Rough figures, taken from calculations and perturbed at random

- monoclinic HfO2 (P21/c), complex of Si in place of one Hf atom and a missing O atom: approximate HSE06 binding energy of the 0 complex 0.98 eV